# ML estimates (not calculations)

V(110)/Pt-ended PtCoO2(0001) (delafossite type) was studied in ML-r2SCAN+rVV10 (remark: this method failed a lab check), where its work of separation W_sep equals 6.59 J/m².
Within ML-r2SCAN+rVV10, Ca(001)/BiOCl(001) (matlockite type) (remark: this method failed a lab check) is found to have a work of separation W_sep of 1.19 J/m².
Within ML-r2SCAN+rVV10, Ir(111) on Ni2Si(210) (Co2Si structure) (remark: this method failed a lab check) is found to have a work of separation W_sep of 4.50 J/m².
Al3Sc(111)/Al-ended Ta2AlC(0001) (211 MAX type) was studied in ML-r2SCAN+rVV10 (remark: this method failed a lab check), where its work of separation W_sep equals 2.65 J/m².
Within ML-r2SCAN+rVV10, Pb(001) on PbWO4(101) (scheelite structure) (remark: this method failed a lab check) is found to have a work of separation W_sep of 0.32 J/m².
Within ML-r2SCAN+rVV10, CuZn(110)/Mo2N(001) (anti-anatase type) (remark: this method failed a lab check) is found to have a work of separation W_sep of 2.77 J/m².
Rh(111) on Zr-ended Zr2SnC(0001) (211 MAX structure) was studied in ML-r2SCAN+rVV10 (remark: this method failed a lab check), where its work of separation W_sep equals 5.62 J/m².
Rh(001)/Mo-ended Mo3Si(001) (A15 type) was studied in ML-r2SCAN+rVV10 (remark: this method failed a lab check), where its work of separation W_sep equals 5.07 J/m².